Surrogate-model predictions

Q: What does ML-predicted r2SCAN+rVV10 give for an In (101) coating on NbB (111) (CrB structure) (remark: this method has passed no lab check, and failed one on pairs that react)?
A: The work of separation is 2.33 J/m².

Task: estimate the ML-predicted r2SCAN+rVV10 result for Fd-3m SrPd2 (111) on P63/mmc Ru (10-11).
Answer: work of separation 2.85 J/m²

Q: What does ML-predicted r2SCAN+rVV10 give for Fd-3m MgCu2 (100) on Cmcm Zr3AlN (021)?
A: The work of separation is 2.97 J/m².

Q: What does ML-predicted r2SCAN+rVV10 give for Pm-3m K3OI(100) on Fm-3m K2O(111)?
A: The work of separation is 0.4 J/m².

Task: estimate the ML-predicted r2SCAN+rVV10 result for P63/mmc CrSb (10-10) on Fm-3m Pt (100).
Answer: work of separation 3.4 J/m²

Q: What does ML-predicted r2SCAN+rVV10 give for P63/mmc Ti (0001) on I41/amd BaCu2O2 (112) (remark: this method failed a lab check: work of separation)?
A: The work of separation is 3.98 J/m².

Q: What does ML-predicted r2SCAN+rVV10 give for Fm-3m Rh (110) on F-43m GaN (110) (remark: this method failed a lab check: work of separation)?
A: The work of separation is 2.69 J/m².

Q: What does ML-predicted r2SCAN+rVV10 give for Cmcm Nb2B3 (010) on P-421c Pd4S (001)?
A: The work of separation is 4.74 J/m².